# Estimates from a network trained on simulations for possibly hypothetical materials (not calculations)

ML-r2SCAN+U predicts that BaZnMnF6 in P312 has a mean electron mass of 0.5 m_e. ML-r2SCAN+rVV10 gives GaTe3YZn in P2_1/m a mean electron mass of 0.4 m_e. ML-DFT (r2SCAN) gives Al4LiNa3Te8 in P-4 a mean electron mass of 0.4 m_e. ML-DFT (r2SCAN) predicts that O9P3Ru in P2_1/c has a mean electron mass of 23 m_e.